Surrogate-model predictions

According to ML-HSE06 hybrid DFT, the carbon-tungsten pair (C_O–W_Zr) in monoclinic ZrO2 in P21/c, no. 14 has a complex binding energy (> 0 is attractive) for (C_O–W_Zr)^2- from C_O^2- + W_Zr^0 of 0.54 eV.
According to surrogate HSE06 hybrid DFT, In on Ge's site next to interstitial Cr in diamond-cubic Ge in Fd-3m has a complex binding energy (> 0 is attractive) for p-type limit, E_F = E_v of 0.82 eV.
According to ML-HSE06 hybrid DFT, the fluorine-iron pair (F_i–Fe_i) in hexagonal La2O3 in P-3m1, no. 164 has a complex binding energy (> 0 is attractive) for (F_i–Fe_i)^2+ from F_i^- + Fe_i^3+ of 0.76 eV.
According to ML-predicted HSE06 hybrid DFT, the nitrogen-silicon pair (N_As–Si_In) in CuAu-I ordered In0.5Ga0.5As (compositionally ordered alloy) has a complex binding energy (> 0 is attractive) for (N_As–Si_In)^+ from N_As^0 + Si_In^+ of -0.18 eV.
According to surrogate HSE06 hybrid DFT, the carbon-cobalt pair (C_Si–Co_Si) in Si-I has a complex binding energy (> 0 is attractive) for (C_Si–Co_Si)^- from C_Si^0 + Co_Si^- of 0.57 eV.
At the ML-predicted HSE06 hybrid DFT level, Cd_i migration in hexagonal BN (charge state +2) shows a migration barrier of 0.27 eV.
At the ML-predicted HSE06 hybrid DFT level, the bromine-sulfur pair (Br_O–S_O) in zincite (ZnO) shows a complex binding energy (> 0 is attractive) for n-type limit, E_F = E_c of -0.02 eV.
According to estimated HSE06 hybrid DFT, the fluorine-zirconium pair (F_O–Zr_Ga) in monoclinic Ga2O3 has a complex binding energy (> 0 is attractive) for (F_O–Zr_Ga)^2+ from F_O^+ + Zr_Ga^+ of -0.62 eV.
According to ML-estimated HSE06 hybrid DFT, the yttrium-cobalt pair (Y_Hf–Co_i) in monoclinic ordered Hf0.5Zr0.5O2 in Pc, no. 7 (compositionally ordered alloy) (remark: shallow levels aren't counted) has a (+/0) thermodynamic transition level above the valence band edge of 2.9 eV.
According to ML-estimated HSE06 hybrid DFT, the calcium-manganese pair (Ca_Sn–Mn_Sn) in cassiterite (SnO2) has a complex binding energy (> 0 is attractive) for (Ca_Sn–Mn_Sn)^+ from Ca_Sn^0 + Mn_Sn^+ of 1.39 eV.
At the ML-HSE06 hybrid DFT level, B on C's site next to interstitial N in 4H-SiC in P63mc shows a complex binding energy (> 0 is attractive) for (B_C–N_i)^2+ from B_C^0 + N_i^2+ of 3.44 eV.
At the surrogate HSE06 hybrid DFT level, Ge on Si's site next to Nb on Si's site in alpha-quartz SiO2 in P3221 (remark: shallow levels aren't counted) shows a (-/2-) thermodynamic transition level below the conduction band edge of 0.1 eV.
According to ML-HSE06 hybrid DFT, the aluminum-arsenic pair (Al_N–As_N) in 2H-AlN (remark: shallow levels aren't counted) has a (2+/+) thermodynamic transition level above the valence band edge of 2.86 eV.
According to ML-r2SCAN meta-GGA, vanadium migration by the interstitial mechanism in BAs in F-43m (zinc-blende, charge 0) has a migration barrier of 2.6 eV.
At the surrogate HSE06 hybrid DFT level, the carbon-fluorine pair (C_Be–F_O) in wurtzite BeO in P63mc, no. 186 shows a complex binding energy (> 0 is attractive) for n-type limit, E_F = E_c of 2.21 eV.
According to estimated r2SCAN meta-GGA, C_i migration in bixbyite Sc2O3 (charge state 0) has a migration barrier of 2.22 eV.
According to ML-estimated r2SCAN meta-GGA, P migration by the vacancy mechanism in ZnSe in F-43m (zinc-blende, on Se's site, paired with a vacancy of Se, charge -1) has a migration barrier of 2.3 eV.
At the estimated r2SCAN meta-GGA level, B_i migration in bixbyite Y2O3 (charge state -1) shows a migration barrier of 1.54 eV.
At the estimated HSE06 hybrid DFT level, the indium-niobium pair (In_Si–Nb_Si) in β-Si3N4 shows a complex binding energy (> 0 is attractive) for (In_Si–Nb_Si)^2- from In_Si^- + Nb_Si^- of -0.38 eV.
According to estimated HSE06 hybrid DFT, the manganese-tellurium pair (Mn_Cu–Te_O) in cuprite (Cu2O) has a complex binding energy (> 0 is attractive) for (Mn_Cu–Te_O)^0 from Mn_Cu^0 + Te_O^0 of 0.39 eV.
According to ML-estimated r2SCAN meta-GGA, W_i migration in anatase TiO2 (charge state +3) has a migration barrier of 1.82 eV.
According to ML-predicted HSE06 hybrid DFT, the potassium-titanium pair (K_In–Ti_In) in bixbyite In2O3 in Ia-3, no. 206 has a complex binding energy (> 0 is attractive) for Fermi level at the host's own trapped hole's level of 0.18 eV.
At the estimated HSE06 hybrid DFT level, Sc_i migration in θ-Al2O3 (charge state +3) shows a migration barrier of 1.11 eV.
At the estimated HSE06 hybrid DFT level, the sodium-zinc pair (Na_In–Zn_Ga) in monoclinic InGaZnO4 in P2/m, no. 10 (compositionally ordered alloy) shows a complex binding energy (> 0 is attractive) for (Na_In–Zn_Ga)^0 from Na_In^0 + Zn_Ga^0 of 0.34 eV.
At the ML-HSE06 hybrid DFT level, the arsenic-strontium pair (As_O–Sr_Hf) in polar orthorhombic HfO2 in Pca21, no. 29 (remark: shallow levels aren't counted) shows a (3+/+) thermodynamic transition level above the valence band edge of 2.13 eV.
At the surrogate HSE06 hybrid DFT level, Lu on Ga's site next to interstitial Li in wurtzite GaN in P63mc shows a complex binding energy (> 0 is attractive) for (Lu_Ga–Li_i)^+ from Lu_Ga^0 + Li_i^+ of 0.1 eV.
According to ML-estimated r2SCAN meta-GGA, Te_i migration in bulk 2H-WS2 (charge state 0) has a migration barrier of 1.14 eV.
According to ML-predicted r2SCAN meta-GGA, Ti_i migration in rhombohedral YOF (charge state +4) has a migration barrier of 2.24 eV.
According to surrogate HSE06 hybrid DFT, the phosphorus-manganese pair (P_Ge–Mn_i) in zinc-blende Si0.5Ge0.5 (compositionally ordered alloy) has a complex binding energy (> 0 is attractive) for E_F = E_v + E_g/2 of -0.07 eV.
At the ML-estimated HSE06 hybrid DFT level, C on Mg's site next to Ga on Mg's site in MgO in Fm-3m shows a complex binding energy (> 0 is attractive) for (C_Mg–Ga_Mg)^2- from C_Mg^- + Ga_Mg^- of 2.5 eV.
At the ML-HSE06 hybrid DFT level, As on S's site next to interstitial Cr in zinc-blende ZnS in F-43m shows a complex binding energy (> 0 is attractive) for (As_S–Cr_i)^- from As_S^- + Cr_i^0 of 0.36 eV.
According to ML-estimated HSE06 hybrid DFT, the strontium-zirconium pair (Sr_In–Zr_In) in zinc-blende InP in F-43m, no. 216 has a complex binding energy (> 0 is attractive) for neutral pair from neutral constituents of 1.69 eV.